Within ML-r2SCAN, tetragonal strontium calcium palladium arsenide Sr₂CaPd₃As₄ (space group P4̄m2, tetragonal) is found to have a ħω_p,min of 1.67 eV.

TiSbO4 (space group Pmn21) (at 300 K) was studied in ML-r2SCAN+U, where its lattice thermal diffusivity αL equals 1.91 mm²/s.